Task: estimate the ML-DFT-r2SCAN result for Li2Ti3O7 (P21/m).
Answer: electronic dielectric constant 4.49

Task: estimate the ML-DFT-r2SCAN result for Nb2Ru3Sn2 (R3m).
Answer: electronic dielectric constant 27.8